Estimates from a network trained on simulations for real and hypothetical materials

Calculations on glassy Si-B-O-N (cation ratio Si:B = 85:15, N/(N+O) = 0.32) with ML-r2SCAN with HSE06's shift (remark: a learned potential made the glass; this method failed a lab check) yield a predicted Tauc gap energy ET of 5.4 eV.
Calculations on glassy BaAlHfOx (Ba:Al:Hf = 39:37:24) with ML-r2SCAN with HSE06's shift (remark: a learned potential made the glass; this method failed a lab check) yield a predicted Tauc gap energy ET of 5.3 eV.
With ML-r2SCAN with HSE06's shift, we obtain for glassy Zr-Ca-O-N (cation ratio Zr:Ca = 79:21, N/(N+O) = 0.25) (remark: a learned potential made the glass; this method failed a lab check) a predicted Tauc gap energy ET of 3.5 eV.
With ML-r2SCAN with HSE06's shift, we obtain for glassy AlTaHfOx (Al:Ta:Hf = 39:32:29) (remark: a learned potential made the glass; this method failed a lab check) a predicted Tauc gap energy ET of 5.0 eV.
Calculations on amorphous Y65Nb21Ta14 oxide with ML-r2SCAN with HSE06's shift (remark: a learned potential made the glass; this method failed a lab check) yield a predicted Tauc gap energy ET of 4.6 eV.
With ML-r2SCAN with HSE06's shift, we obtain for glassy AlTaScOx (Al:Ta:Sc = 75:19:6) (remark: a learned potential made the glass; this method failed a lab check) a predicted Tauc gap energy ET of 5.1 eV.
Calculations on glassy aluminum silicon lanthanum oxide (Si/(Al+Si+La) = 0.11, La/(Al+Si+La) = 0.1) with ML-r2SCAN with HSE06's shift (remark: a learned potential made the glass; this method failed a lab check) yield a predicted Tauc gap energy ET of 6.4 eV.
With ML-r2SCAN with HSE06's shift, we obtain for glassy phosphorus niobium oxide (P0.73Nb0.27O2.5) (remark: a learned potential made the glass; this method failed a lab check) a predicted Tauc gap energy ET of 4.3 eV.